Estimates from a network trained on simulations (not first-principles results).

BaAg2SiSeS3 [P1] / ML-DFT-HSE06 / clamped-ion dielectric permittivity ε(∞): 5.56
C14H20O2S [P1] / ML-DFT-r2SCAN / clamped-ion dielectric permittivity ε(∞): 2.61
Mn4TeSe3 [P-43m] / ML-DFT-HSE06 / clamped-ion dielectric permittivity ε(∞): 5.60
Zn4N2BrCl [I-42m] / ML-DFT-r2SCAN / clamped-ion dielectric permittivity ε(∞): 5.06